Neural-network predictions for possibly hypothetical materials (not simulated directly)

[ML-HSE06] Al2Ga3B4P9 [P4, No. 75]: estimated energy band gap = 1.5 eV